These calculated values have been blurred a little, so none is exact

When a W-on-Hf substitution paired with a Lu-on-Hf substitution in monoclinic hafnium dioxide is calculated with approximate HSE06, the E(-1/-2) - E_VBM is 4.84 eV. When a Ga-on-Si substitution paired with an As-on-Si substitution in 4H-carborundum is calculated with approximate HSE06, the complex binding energy (As_{Si}⁺¹ + Ga_{Si}⁻¹ ⇌ (As_{Si}-Ga_{Si})⁰, energy released on pairing) is 1.03 eV. We ran approximate HSE06 on Si on B's site next to a vacancy of N in h-BN (space group P63/mmc) and found that its complex binding energy (Si_{B}⁻¹ + V_{N}⁻¹ ⇌ (Si_{B}-V_{N})⁻², energy released on pairing) is 2.97 eV. When the C self-interstitial paired with Al on a lattice site in carbon (space group Fd3̄m, no. 227) is calculated with approximate HSE06 (remark: the host may rearrange around Al_C–C_i(-3)), the complex binding energy (Al_{C}⁻¹ + Cᵢ⁻² ⇌ (Al_{C}-Cᵢ)⁻³, energy released on pairing) is 2.54 eV. When In on a lattice site paired with Al on a lattice site in diamond-cubic germanium is calculated with approximate HSE06, the complex binding energy (Al_{Ge}⁻¹ + In_{Ge}⁻¹ ⇌ (Al_{Ge}-In_{Ge})⁻², energy released on pairing) is -0.45 eV. When interstitial Pt diffusion in zircon-type hafnium(IV) silicate (+2 charge state) is calculated with approximate r2SCAN, the energy barrier for migration along [0 0 1] is 0.72 eV. When a N-on-O substitution paired with a Ge-on-Zr substitution in m-zirconium oxide is calculated with approximate HSE06, the complex binding energy (Fermi energy at the conduction band edge, energy released on pairing) is -0.68 eV. We ran approximate r2SCAN on interstitial Be diffusion in ordered crystalline indium gallium zinc oxide (+2 charge state) and found that its energy barrier for migration along [0 1 0] is 0.8 eV.